GaNb2 in I4/mmm | ML-r2SCAN meta-GGA | bandgap calculated with spin–orbit coupling (SOC) 0.00 eV
MgCaMnO4 in Imma, orthorhombic | ML-r²SCAN+U | vibrational free energy at 200 K 65.1 meV per atom
La6Ni14P17Pt6 in R-3m, rhombohedral | ML-r2SCAN meta-GGA | Debye temperature (ΘD) 353 K
LaZn3In9 in C2/m, monoclinic | ML-r2SCAN meta-GGA | volume-specific absorption cross-section σ_abs/V of a small sphere in H₂O (400–700 nm) 6.88 μm²/μm³
Sr4Au3Si in Pmm2, orthorhombic | ML-r2SCAN meta-GGA | stiffness matrix element C66 23.6 GPa
KBaSbPtN in P-1 | ML-r²SCAN+rVV10 | reflectivity for light of wavelength 550 nm 30.0 %
HfVZn2 in Imm2 | ML-r2SCAN meta-GGA | reflectivity for light of wavelength 650 nm 54.8 %
Fm-3m LaS(100) on P63/mmc Dy(10-11) | ML-r²SCAN+rVV10 | junction contact potential -1.26 eV